The following values are all machine-learning estimates of the named functional's results, rather than calculations or measurements. Some random noise has been added.

For an extra Cr atom between lattice sites at the interface of Ge(100) with an overlayer of NiSi (remark: an idealized interface), the segregation energy (negative when the best interface site is more stable than a site inside the semiconductor) at the surrogate r2SCAN meta-GGA level of theory is -2.8 eV.
We consider the Au(111)/B-ended W$_{2}$B(001) (CuAl2 type) stack with 8.7 atoms/nm² of N between the layers (remark: this method has passed no lab check, and failed one on pairs that react), for which the surrogate r2SCAN+rVV10 relaxed separation energy per unit area is 1.27 J/m^2.
The value we adopt for the surrogate r2SCAN meta-GGA interfacial work of separation of the CuAu(101)/TiSi(210) (FeB type) stack with F at 0.32 monolayer coverage between the layers (remark: not checked against measurements) is 0.72 J/m^2.
If surrogate HSE06 hybrid DFT is used for Re on W's site next to interstitial Na in 2H-WS2 (P63/mmc), the resulting pair binding energy for neutral pair from neutral constituents (positive = bound) is about 0.9 eV.
The E_bind (neutral pair from neutral constituents, positive = bound) obtained with surrogate HSE06 hybrid DFT for an Ag substitutional on Si neighboring a Pd substitutional on Si in 3C-SiC (F-43m, #216) is 0.65 eV.
For the $\mathrm{Vac_{As}}$-$\mathrm{Nb_{i}}$ associate in B3 AlAs, the pairing energy (energy released on pairing) for neutral defects expected from surrogate HSE06 hybrid DFT is about 2.57 eV.
With surrogate r2SCAN meta-GGA, the segregation energy (best interface site versus semiconductor bulk, negative values favour pile-up) for one Se atom in place of a host Ge atom at the Ge(100) face beneath a layer of ScCu$_{2}$Ga (relaxed from COD 1524876) (remark: an idealized interface) is -3.04 eV.
In surrogate HSE06 hybrid DFT, the binding energy of the complex for neutral defects (isolated defects minus complex) associated with a nearest-neighbor H<sub>i</sub>–Mo<sub>i</sub> pair in cubic calcium fluoride is 1.2 eV.
